1. yttrium nitride YN in Fm3̄m, no. 225, O substituting for N: ML-HSE06 hybrid DFT (remark: further charges may be stable) transition level ε(1+/0) measured from the VBM 1.07 eV